Within ML-r2SCAN, Sc6C2Se3Te (C2/m) is found to have a plasma energy ħω_p of 2.83 eV.

Within ML-r2SCAN, Zr2SiNi6P2 (No. 123) is found to have a plasma energy ħω_p of 3.23 eV.

Within ML-r2SCAN, Sc4AuTeC2 (P-6m2) is found to have a plasma energy ħω_p of 2.70 eV.

LaOs2Ga2Si (No. 123) was studied in ML-r2SCAN, where its plasma energy ħω_p equals 4.06 eV.